{"formula": "MgRhPt4", "sg": "P4/mmm, no. 123", "xc": "ML-r2SCAN", "11 component of the elastic stiffness tensor in Voigt notation [GPa]": 365}
{"formula": "Y5SiZn2", "sg": "I4/mcm, no. 140", "xc": "ML-r2SCAN", "11 component of the elastic stiffness tensor in Voigt notation [GPa]": 106}
{"formula": "La2BaZn3Ga4", "sg": "P-4m2", "xc": "ML-r2SCAN", "11 component of the elastic stiffness tensor in Voigt notation [GPa]": 105}
{"formula": "Ni2Rh3Al", "sg": "R-3m, no. 166", "xc": "ML-r2SCAN", "11 component of the elastic stiffness tensor in Voigt notation [GPa]": 365}
{"formula": "Ca2AlGeP", "sg": "I-4, no. 82", "xc": "ML-r2SCAN", "11 component of the elastic stiffness tensor in Voigt notation [GPa]": 99}
{"formula": "BaMgNi2Si4", "sg": "Amm2", "xc": "ML-r2SCAN", "11 component of the elastic stiffness tensor in Voigt notation [GPa]": 162}
{"formula": "Be10H10Br8N2Sb", "sg": "P-1, no. 2", "xc": "ML-r2SCAN+rVV10", "11 component of the elastic stiffness tensor in Voigt notation [GPa]": 42}
{"formula": "Sr7SnAs6", "sg": "Ibam", "xc": "ML-r2SCAN+rVV10", "11 component of the elastic stiffness tensor in Voigt notation [GPa]": 74}
{"formula": "TlSn2Cl5", "sg": "I4/mcm, no. 140", "xc": "ML-r2SCAN+rVV10", "11 component of the elastic stiffness tensor in Voigt notation [GPa]": 35}
{"formula": "Hf2Zn2Cd4PtO12", "sg": "P21", "xc": "ML-r2SCAN", "11 component of the elastic stiffness tensor in Voigt notation [GPa]": 239}
{"formula": "NdNi2Si2", "sg": "I4/mmm, no. 139", "xc": "ML-r2SCAN", "11 component of the elastic stiffness tensor in Voigt notation [GPa]": 241}
{"formula": "MgSr3O4", "sg": "Cmmm", "xc": "ML-r2SCAN", "11 component of the elastic stiffness tensor in Voigt notation [GPa]": 186}
{"formula": "Ca3PtMg3Si2", "sg": "P-62m, no. 189", "xc": "ML-r2SCAN", "11 component of the elastic stiffness tensor in Voigt notation [GPa]": 102}
{"formula": "Mg2Co3Pt", "sg": "R-3m", "xc": "ML-r2SCAN", "11 component of the elastic stiffness tensor in Voigt notation [GPa]": 225}
{"formula": "Ba2NiZn3Al4", "sg": "P-4m2, no. 115", "xc": "ML-r2SCAN", "11 component of the elastic stiffness tensor in Voigt notation [GPa]": 96}
{"formula": "LaNAl6", "sg": "P4/mmm, no. 123", "xc": "ML-r2SCAN", "11 component of the elastic stiffness tensor in Voigt notation [GPa]": 145}
{"formula": "Cu5Au3Te", "sg": "P2/m", "xc": "ML-r2SCAN", "11 component of the elastic stiffness tensor in Voigt notation [GPa]": 157}
{"formula": "ScPtCu2Ga", "sg": "Imm2, no. 44", "xc": "ML-r2SCAN", "11 component of the elastic stiffness tensor in Voigt notation [GPa]": 178}
{"formula": "Ba2Mg16Al", "sg": "R3m, no. 160", "xc": "ML-r2SCAN", "11 component of the elastic stiffness tensor in Voigt notation [GPa]": 68}
{"formula": "BaAlH4", "sg": "P2/c, no. 13", "xc": "ML-r2SCAN+U", "11 component of the elastic stiffness tensor in Voigt notation [GPa]": 69}
{"formula": "protactinium", "sg": "Cmcm, no. 63", "xc": "ML-r2SCAN", "11 component of the elastic stiffness tensor in Voigt notation [GPa]": 177}
{"formula": "gallium vanadate", "sg": "C2/m, no. 12", "xc": "ML-r2SCAN", "11 component of the elastic stiffness tensor in Voigt notation [GPa]": 275}
{"formula": "Sr6PAu", "sg": "C2/m", "xc": "ML-r2SCAN+rVV10", "11 component of the elastic stiffness tensor in Voigt notation [GPa]": 32}
{"formula": "C12HNF10", "sg": "C2", "xc": "ML-r2SCAN+rVV10", "11 component of the elastic stiffness tensor in Voigt notation [GPa]": 24}
{"formula": "Tb3CuSiS7", "sg": "P2_1/c, no. 14", "xc": "ML-r2SCAN", "11 component of the elastic stiffness tensor in Voigt notation [GPa]": 128}
{"formula": "NiMgC", "sg": "Imma, no. 74", "xc": "ML-r2SCAN", "11 component of the elastic stiffness tensor in Voigt notation [GPa]": 253}
{"formula": "Ti5AlMg2", "sg": "I4/mcm, no. 140", "xc": "ML-r2SCAN", "11 component of the elastic stiffness tensor in Voigt notation [GPa]": 158}
{"formula": "NbNi4Al5", "sg": "P4/mmm", "xc": "ML-r2SCAN", "11 component of the elastic stiffness tensor in Voigt notation [GPa]": 250}
{"formula": "Ca4Ag3Zn", "sg": "P4/mmm, no. 123", "xc": "ML-r2SCAN", "11 component of the elastic stiffness tensor in Voigt notation [GPa]": 60}
{"formula": "Cu2FeGaS4", "sg": "I-42m", "xc": "ML-r2SCAN+rVV10", "11 component of the elastic stiffness tensor in Voigt notation [GPa]": 111}
{"formula": "La2P6Pd2Ru3", "sg": "C2/m, no. 12", "xc": "ML-r2SCAN", "11 component of the elastic stiffness tensor in Voigt notation [GPa]": 233}
{"formula": "YRu2Si2", "sg": "P4/nmm", "xc": "ML-r2SCAN", "11 component of the elastic stiffness tensor in Voigt notation [GPa]": 229}